Estimated by a model fitted to DFT

## Fd-3m LaNi2(111) grown on Fm-3m Yb(100)
ML-predicted r2SCAN+rVV10 results
separation work: 1.74 J/m2

## Fm-3m Au(110) grown on Fd-3m PrPt2(110)
ML-predicted r2SCAN+rVV10 results
separation work: 2.87 J/m2

## Pm-3m YbIn(110) grown on P42/mnm RuO2(110)
ML-predicted r2SCAN+rVV10 results
separation work: 3.26 J/m2

## Cmcm NaAlF4(010) grown on Pna21 LiB3O5(100)
ML-predicted r2SCAN+rVV10 results
separation work: 0.52 J/m2

## Pm-3m TiRu(110) grown on C2/m In2Si2O7(110)
ML-predicted r2SCAN+rVV10 results
remark: this method failed a lab check: work of separation
separation work: 2.66 J/m2

## Pnma LaRhO3(100) grown on Fm-3m Rb2S(110)
ML-predicted r2SCAN+rVV10 results
separation work: 1.06 J/m2

## I4/mmm TiH2(101) grown on C2/c Ta2O5(100)
ML-predicted r2SCAN+rVV10 results
remark: this method failed a lab check: work of separation
separation work: 1.61 J/m2

## Pnma PdSi(101) on I4/mcm TlInSe2(100)
ML-predicted r2SCAN+rVV10 results
remark: this method failed a lab check: work of separation
separation work: 0.74 J/m2

## P42/mnm TaO2(100) grown on P3112 V6C5(0001)
ML-predicted r2SCAN+rVV10 results
separation work: 3.82 J/m2

## P21/m TaSe3(001) on P4132 Nb3Al2C(110)
ML-predicted r2SCAN+rVV10 results
separation work: 1.85 J/m2

## Pmc21 ScAlN2(100) [wurtzite (11-20)] grown on I4/mcm Ba3SiO5(110)
ML-predicted r2SCAN+rVV10 results
separation work: 2.04 J/m2

## P6/mmm ZrB2(10-11) grown on Fm-3m Co2FeAl(110)
ML-predicted r2SCAN+rVV10 results
separation work: 3.94 J/m2